# Output of a DFT surrogate for materials that may not exist (not simulated directly)

We ran ML-DFT (r2SCAN) on an amorphous SiO2/HfO2 stack with an oxide layer whose cations are 50% beryllium and 50% yttrium (remark: a learned potential made the glass; this method failed a lab check; the HfO2 is largely crystalline) and found that its threshold shift is -0.192 V.